We used a machine-learned model to estimate what the named method would give for every value below; these are not calculations or measurements. Some random noise has been added.

The dopant segregation energy (positive if the dopant prefers the semiconductor interior to every interface site) for Be on a host lattice site at the interface of amorphous Y2Zr2O7 on Si3Ge(001) (remark: an idealized interface; a learned potential made the glass), according to surrogate r2SCAN, is -1.09 eV.
In the case of a pair of adjacent defects in BAs (F-43m) comprising substitutional Ni on the B site and the O_i defect, the pair stabilization energy (energy saved by combining two neutral defects into a neutral complex) from surrogate HSE06 is 1.1 eV.
For Hf on the Si sublattice next to an extra Na atom between lattice sites in SiGe, the pair stabilization energy (energy saved by combining two neutral defects into a neutral complex) expected from surrogate HSE06 is about 1.2 eV.
If you need the interfacial dopant segregation energy for an interface between V3Ir (relaxed from COD 1523683) and Ge(001) containing Zn at a site normally held by Ge (remark: an idealized interface), surrogate r2SCAN gives -0.82 eV.
The surrogate HSE06 number for the neutral-state binding energy of an interstitial Au atom and interstitial Na on neighbouring sites in fluorite CaF2 is 4.1 eV.
For the In_Si substitutional defect paired with a single Ru interstitial at nearest-neighbour distance in silicon, surrogate HSE06 gives the binding energy (separated minus paired, all defects neutral) as 1.3 eV.
If surrogate r2SCAN is used for Bi on a host lattice site at the interface of Si(001) with an overlayer of NbCrN (remark: an idealized interface), the resulting dopant segregation energy (best interface site relative to the semiconductor interior, negative if the interface is preferred) is about -1.1 eV.
The surrogate HSE06 value of the binding energy (neutral pair relative to its separate neutral parts, positive if bound) for one Se atom in place of a host As atom immediately neighbouring B occupying one Ga site in InGaAs2 (P-4m2) is about 0.2 eV.
Here the association energy (energy released on pairing, with all species neutral) for Co on the Ge sublattice and Ba at a site normally held by Si side by side in SiGe (F-43m) is given by surrogate HSE06 as 1.27 eV.
This section concerns a single B interstitial directly beside the As_N substitutional defect in bulk hexagonal BN, whose binding energy (separated minus paired, all defects neutral) in surrogate HSE06 is about 2.32 eV.
Density functional theory with surrogate r2SCAN puts the segregation energy for a substitutional Te atom at the VGe2/Ge(110) interface (remark: an idealized interface) at -2.7 eV.
